formula & space group & theory & ε_2^inter(2 eV) \\
\hline
YRh2GeSi & P-42m, No. 111 & ML-r2SCAN & 13.7 \\